Surrogate-model predictions

HfH₂ (112) on a Cu (111) substrate / ML-estimated r2SCAN+rVV10 / work of separation (WoS) 2.4 J m⁻²
K₂Te (110) on a PbBi₂S₄ (001) substrate / ML-estimated r2SCAN+rVV10 / work of separation (WoS) 0.48 J m⁻²
IrGe₄ (10-11) on a NbP (101) substrate / ML-estimated r2SCAN+rVV10 / work of separation (WoS) 2.66 J m⁻²
AgGaS₂ (110) on a GaP (110) substrate / ML-estimated r2SCAN+rVV10 / work of separation (WoS) 0.86 J m⁻²
NbSe₃ (10-1) on an Ir (111) substrate / ML-estimated r2SCAN+rVV10 / work of separation (WoS) 1.35 J m⁻²
P4/nmm LaCuOS(001) on I-42m Cu2ZnGeSe4(101) / ML-estimated r2SCAN+rVV10 / work of separation (WoS) 1.1 J m⁻²
Pb₂OClF (111) on a BaS₃ (100) substrate / ML-estimated r2SCAN+rVV10 / work of separation (WoS) 0.62 J m⁻²
PtGe₂ (110) on a t-ZrO₂ (001) substrate / ML-estimated r2SCAN+rVV10 (remark: this method failed a lab check: work of separation) / work of separation (WoS) 0.55 J m⁻²
cubic TaN (100) on a Ti₂N (110) substrate / ML-estimated r2SCAN+rVV10 / work of separation (WoS) 3.93 J m⁻²
P42/mnm MoO2(101) on P4/mmm TiAlN2(001) [rock salt (100)] / ML-estimated r2SCAN+rVV10 / work of separation (WoS) 2.91 J m⁻²
Ir₃Si (001) on a Dy (0001) substrate / ML-estimated r2SCAN+rVV10 / work of separation (WoS) 4.86 J m⁻²
Ru (10-10) on a Cd (0001) substrate / ML-estimated r2SCAN+rVV10 / work of separation (WoS) 2.85 J m⁻²
HfTe₂ (0001) on a NbP (001) substrate / ML-estimated r2SCAN+rVV10 / work of separation (WoS) 1.83 J m⁻²
R-3c Ga2O3(0001) on Fmmm Rb2P3(001) / ML-estimated r2SCAN+rVV10 / work of separation (WoS) 0.74 J m⁻²
HgIn (01-12) on a monoclinic HfZrO₄ (001) [ferroelectric hafnia (100)] substrate / ML-estimated r2SCAN+rVV10 (remark: this method failed a lab check: work of separation) / work of separation (WoS) 0.62 J m⁻²
R-3m KLaO2(0001) on P63mc ZnS(10-10) / ML-estimated r2SCAN+rVV10 / work of separation (WoS) 0.26 J m⁻²